Machine-learning estimates for real and hypothetical materials

When W(110) [Im-3m] on top of YVO4(100) [I41/amd] is calculated with ML-r2SCAN+rVV10 with HSE06 band edges (remark: this method failed a lab check), the ΦBn is 0.4 eV.

We ran ML-r2SCAN+rVV10 with HSE06 band edges on R-3m PdCoO2(01-12) on Pm-3m SrZrO3(100) (remark: this method failed a lab check) and found that its ΦBn is 2.6 eV.